A fitted model's guesses for possibly hypothetical materials (not calculations):

We ran ML-r2SCAN with HSE06 band edges on F incorporated on the O sublattice in La2O3 [P-3m1] (in the growth that favours it most) (remark: further charges may be stable) and found that its formation energy for EF in the middle of the band gap is -1.47 eV.
When SiO2/HfO2 (amorphous, oxide dipole layer with Ce/Ho = 75/25) is calculated with ML-r²SCAN (remark: a learned potential made the glass; this method failed a lab check; the HfO2 is largely crystalline), the gate threshold voltage shift is -0.448 V.
We ran ML-r²SCAN on Ta3Mo8 [C2/m] and found that its shear modulus of elasticity is 116 GPa.
When Ca14TiVO16 [C2/c] is calculated with ML-r2SCAN+U, the shear modulus of elasticity is 84 GPa.
We ran ML-HSE06 on a (0001)-oriented surface of ScOCl [R-3m] (from the bulk band edges) and found that its VBM depth below vacuum is 8.69 eV.
We ran ML-r²SCAN on Gd3Y2Cd3B15RuO35 [Cm] (remark: without LO-TO splitting) and found that its top zone-centre optical mode is 1386 cm⁻¹.
We ran ML-r²SCAN on AgGeMgO6 [C2/c] and found that its enthalpy of formation is -1.28 eV/atom.
We ran ML-r²SCAN on the Sc–Ni exchange defect in La3Ni4Sc4 [I-43m] (charge: 0) and found that its formation energy of a close antisite pair is 1.70 eV.